Compound, Symmetry, Theory, Energy of adsorption of H₂O (r²SCAN meta-GGA) [eV]
MnBeS₂ (102) surface, I4̄2d, ML-r²SCAN, -1.13